ML-r²SCAN+rVV10 gives Cr(110) on LaScO3(001) (orthorhombic perovskite structure) (remark: this method failed a lab check) an ideal work of separation of 2.12 J/m². ML-r²SCAN+rVV10 gives Pnma GaO2H(100) on Fddd TiSi2(001) (remark: this method failed a lab check) an ideal work of separation of 1.32 J/m². ML-r²SCAN+rVV10 predicts that lanthanum hafnium zirconium oxide glass (Hf/(La+Hf+Zr) = 0.23, Zr/(La+Hf+Zr) = 0.06) (remark: a learned potential made the glass) has an E of 92 GPa. ML-r²SCAN predicts that a (021)-oriented ordered Sn0.25Ge0.75O2 surface [C2, no. 5] has a surface energy of 0.97 J/m². ML-r²SCAN predicts that Zr–Ti–Co–Si glass (40 at.% Zr, 22 at.% Ti, 15 at.% Co and 23 at.% Si) (remark: a learned potential made the glass; the modulus is about 15% above a fully relaxed glass's) has an E of 119 GPa. ML-r²SCAN gives K4Tl3CoO8 [R-3m, no. 166] an electron effective mass m* of 0.43 m₀. ML-r²SCAN+rVV10 gives cubic ZnS(110) grown on Te2O5(100) (remark: this method failed a lab check) an ideal work of separation of 0.82 J/m². ML-r²SCAN with HSE06 band edges gives the GaSb(100)–La3In interface (remark: this method failed a lab check) an Ec − EF at the interface of -0.01 eV. ML-r²SCAN predicts that Ti3AgBiSbRh [P4mm, no. 99] has a shear modulus of 37.5 GPa. ML-r²SCAN+rVV10 gives KAgBiCl5 [C2/c] a hole effective mass of 2.45 m₀. ML-r²SCAN gives Sc3Se4 [R3m] a formation energy per atom of -1.89 eV per atom. ML-HSE06+SOC predicts that the GaAs0.3125Sb0.6875/GaSb heterojunction, strained to InP (001) (remark: this method failed a lab check) has a conduction band discontinuity ΔEc (positive if higher in GaSb) of 0.30 eV. ML-r²SCAN+rVV10 with HSE06 band edges gives C2 BaTi2O5(10-1) on R-3 Ba2BiSbO6(0001) a valence band discontinuity ΔEv (positive if higher in BaTi2O5) of -1.49 eV. ML-HSE predicts that a (01-12)-oriented ordered In0.5Ga0.5As surface [R3m, no. 160] (from the bulk band edges) has an E_vac − E_VBM of 5.05 eV. ML-r²SCAN with HSE06 band edges gives a K atom occupying a Mg lattice site (K_Mg) in SrMg3TiN4 [I41/a, no. 88] (in the growth that favours it most) (remark: further charges may be stable) a formation energy ΔEf with the Fermi level at the center of the bandgap of 2.27 eV. ML-r²SCAN+rVV10 gives K(110) on Ta2Si(112) (CuAl2 structure) (remark: this method failed a lab check) an ideal work of separation of 1.09 J/m².